Calculated results with some random noise added

approximate HSE06 predicts that the nearest-neighbour configuration of one Nb atom in place of a host Zr atom and one Cl atom in place of a host O atom in monoclinic ZrO2 has a binding energy (positive if they attract) (Cl_O(+1) + Nb_Zr(+1) → Cl_O–Nb_Zr(+2)) of -0.34 eV. approximate HSE06 predicts that the Sn_Hf-N_i complex in m-HfO2 (remark: N_i(-3) can rearrange into a lower defect; the host may rearrange around N_i(-3); N_i can rearrange into a lower defect) has a binding energy (positive if they attract) (Sn_Hf(0) + N_i(-3) → Sn_Hf–N_i(-3)) of 0.47 eV. approximate HSE06 gives a complex of boron replacing a carbon atom and an oxygen interstitial in 4H-SiC a binding energy of the pair in charge state +1 of 2.63 eV.